Rough figures, taken from calculations and perturbed at random

| crystal | space group | system | method | remark | result |
|---|---|---|---|---|---|
| MgO | Fm-3m | H interstitial beside a vacancy on the Mg site | approximate HSE06 | - | E(+1/0) − E_VBM 0.28 eV |
| monoclinic HfO2 | - | F on O's site next to Zr on Hf's site | approximate HSE06 | - | binding energy (attraction positive) for F_O(0) + Zr_Hf(0) → F_O–Zr_Hf(0) 0.64 eV |
| β-Si3N4 | - | interstitial O and C at a site normally held by Si side by side | approximate HSE06 | C_Si–O_i can rearrange into a lower defect; the host may rearrange around O_i(-2) | binding energy associated with C_Si(0) + O_i(-2) → C_Si–O_i(-2) 1.45 eV |
| zircon, ZrSiO4 | - | Zr vacancy | approximate HSE06 | the host may rearrange around v_Zr(0) | 0/-2 thermodynamic level (from VBM) 1.46 eV |
| tetragonal SrTiO3 | I4/mcm | La in place of one Sr atom paired with a missing Sr atom | approximate HSE06 | sensitive to the host's soft mode; the perfect host can distort, which the reference lacks | binding energy (positive if they attract) (La_Sr(+1) + v_Sr(-2) → La_Sr–v_Sr(-1)) -0.4 eV |
| zinc-blende GaAs | - | Se_As-Si_As pair | approximate HSE06 | - | binding energy of the neutral pair 1.85 eV |
| litharge-type SnO | - | Y at a Sn site beside a Ga_Sn substitution | approximate HSE06 | - | neutral binding energy 0.85 eV |
| SiO2 | P3221 | migration of interstitial Ge, α-quartz, charge +2 | approximate r2SCAN | - | migration enthalpy (along [0 0 1]) 0.31 eV |
| hexagonal La2O3 | P-3m1 | empty O lattice site directly beside Sr occupying one La site | approximate HSE06 | - | binding energy (positive if they attract) (Sr_La(-1) + v_O(+1) → Sr_La–v_O(0)) -0.15 eV |
| corundum (Al2O3) | - | complex of Si on the Al site and a H atom at an interstitial site | approximate HSE06 | - | binding energy (positive if they attract) (Si_Al(+1) + H_i(+1) → Si_Al–H_i(+2)) -0.2 eV |
| monoclinic Ga2O3 | - | 1NN complex of Li on the Ga sublattice with a single Li atom replacing Ga | approximate HSE06 | the host may rearrange around Li_Ga–Li_Ga(+2); the host may rearrange around Li_Ga–Li_Ga(+1) | energy of the +2/+1 transition above the valence band top 0.65 eV |
| In2O3 | Ia-3 | interstitial As atom [+5], bixbyite | approximate HSE06 | r2SCAN's barrier changed by -0.31 eV from the smaller supercell to the larger, so it may not be converged in the cell's size; In r2SCAN a form with the displaced host atom further from the guest, or the host further rearranged, lies up to 0.2 eV below the lowest compact form | migration energy (in all three dimensions) 0.51 eV |
| alpha-quartz GeO2 | P3121 | P on Ge's site next to Si on Ge's site | approximate HSE06 | - | association energy for P_Ge(+1) + Si_Ge(0) → P_Ge–Si_Ge(+1) 0.21 eV |
| c-Si | - | single C interstitial immediately neighbouring the Sb-on-Si substitution | approximate HSE06 | - | binding energy for Sb_Si(+1) + C_i(+1) → Sb_Si–C_i(+2) 0.17 eV |
| HfZrO4 | Pc | Ta on the Hf sublattice adjacent to Ga on the Hf sublattice, an ordered alloy | approximate HSE06 | the host may rearrange around Ga_Hf–Ta_Hf(+2); the host may rearrange around Ga_Hf(+1) | binding energy (positive if they attract) (Ga_Hf(+1) + Ta_Hf(+1) → Ga_Hf–Ta_Hf(+2)) -0.15 eV |
| zinc-blende InP | F-43m | Se_P-V_P pair | approximate HSE06 | at or just beyond a band edge in HSE06 | +4/+2 level relative to the VBM -0.25 eV |
| rhombohedral LaAlO3 | - | Sr substituting for La and N on the O sublattice on neighbouring sites | approximate HSE06 | N_O–Sr_La(+5) may not be converged | location of ε(+5/+3) above the valence band edge 0.41 eV |
| zinc-blende CdTe | F-43m | single Br atom replacing Te paired with a vacancy left by a missing Cd atom at nearest-neighbour distance | approximate HSE06 | - | E_C − ε(+1/-1) 0.77 eV |
| zinc-blende GaP | F-43m | V_Ga defect and the V_P defect on neighbouring sites | approximate HSE06 | - | transition level above valence band (+1/0) 0.14 eV |
| zinc-blende ZnTe | - | N substituting for Te as a nearest neighbour of substitutional N on the Te site | approximate HSE06 | the host may rearrange around N_Te–N_Te(+2) | energy of the +2/-2 transition below the conduction band bottom 0.97 eV |
| ZrO2 | - | Mg on interstitial sites with charge +2, monoclinic | approximate r2SCAN | - | migration barrier (in all three dimensions) 2.92 eV |
| wurtzite AlN | - | one Ga atom in place of a host Al atom in the first coordination shell of the C-on-N substitution | approximate HSE06 | - | ε(+1/0) referenced to the valence band edge 0.35 eV |
| wurtzite GaN | P63mc | Fe_Ga-O_N pair | approximate HSE06 | - | location of ε(+1/0) above the valence band edge 1.97 eV |
| bulk 2H-MoS2 | - | complex of a Ti_Mo substitution and a H interstitial | approximate HSE06 | - | charge-conserving binding energy for Ti_Mo(-1) + H_i(+1) → Ti_Mo–H_i(0) 0.91 eV |